Wherever a method is named below, the value is a machine-learned estimate of what it would give, not a calculation or measurement. Some random noise has been added.

We report the ML-predicted r2SCAN interface segregation energy (lowest-energy interface site minus semiconductor bulk site) for interstitial Au at the junction of amorphous SiO2 and Ge(001) (remark: an idealized interface; a learned potential made the glass) as about -2.1 eV.
The entry for the first-neighbour pair formed by the F_i defect and H on the O sublattice in GeO2 (P3121) records the ML-predicted HSE06 binding energy (neutral pair relative to its separate neutral parts, positive if bound) as 3.2 eV.
ML-predicted HSE06 | the complex formed when a single Cu interstitial joins a monovacancy with four C substituted in its first shell in Si (Fd-3m) | attachment energy (one extra neutral interstitial joining a neutral cluster, positive if bound) | about 2.7 eV
The total binding energy that ML-predicted HSE06 assigns to a complex of one vacancy and two Be and two Te on adjoining lattice sites in silicon (remark: all defects neutral) is 9.4 eV.
The relaxed film-substrate work of separation for CuAu(101)/rock salt-type NaF(001) with 8.0 atoms/nm² of Cl between film and substrate (remark: this method failed a lab check: a work of adhesion's change between two substrates), according to ML-predicted r2SCAN+rVV10, is about 0.45 J/m².
ML-predicted HSE06 puts the pair binding strength (energy by which the neutral pair lies below its separate neutral constituents) for the 1NN complex of Bi substituting for Si with a single Cu interstitial in silicon at about -0.41 eV.
For Cu occupying one Mo site as a nearest neighbour of a single S vacancy in monolayer MoS2, we find the ML-predicted HSE06 neutral-state binding energy to be 2.2 eV.
ML-predicted HSE06 predicts the neutral binding energy (referenced to the two isolated neutral defects, positive if pairing is favoured) for interstitial N and Pd substituting for Mg in adjacent positions in the rock-salt MgO lattice to be 4.82 eV.
For the solute segregation energy (energy with the dopant at its preferred interface site less that with it in the semiconductor) of the C_i defect located at the Si(111)/IrGe (MnP type) boundary (remark: an idealized interface), ML-predicted r2SCAN yields -1.8 eV.
The ML-predicted HSE06 prediction for the neutral-state binding energy of the nearest-neighbour configuration of substitutional N and Cd substituting for C in C (Fd-3m) is 5.2 eV.
ML-predicted HSE06 predicts the defect-defect binding energy for substitutional Bi on the O site directly beside the Ga_In substitutional defect in In2O3 (Ia-3) (remark: all defects neutral) to be 0.65 eV.
In this work, the relaxed adhesion energy (work per area to split the interface, minimized over which surface keeps the impurity) for B-ended aluminium diboride-type TiB2(0001) coated with Au(111), with 1.00 ML of F at the boundary (remark: this method has passed no lab check, and failed one on pairs that react) at the ML-predicted r2SCAN+rVV10 level is 0.3 J/m2.
If ML-predicted HSE06 is used for a pair of adjacent defects in BAs (F-43m) comprising one Hf atom in an interstitial position and Zr at an interstitial site, the resulting pair stabilization energy (energy saved by combining two neutral defects into a neutral complex) is 2.0 eV.
If ML-predicted HSE06 is used for Au substituting for Ge and an extra Ta atom between lattice sites on neighbouring sites in SiGe (F-43m), the resulting neutral-pair binding energy (positive when the pair is more stable than its separate neutral parts) is 1.5 eV.
The entry for the first-neighbour pair formed by Y at a site normally held by Ge and one Cu atom in place of a host Ge atom in germanium records the ML-predicted HSE06 association energy (energy released on pairing, with all species neutral) as about 1.8 eV.
ML-predicted r2SCAN | one Cl atom in an interstitial position at the interface that Ge(111) forms with Ca5Si3 (relaxed from COD 1525743) (remark: an idealized interface) | solute segregation energy (energy with the dopant at its preferred interface site less that with it in the semiconductor) | -6.41 eV
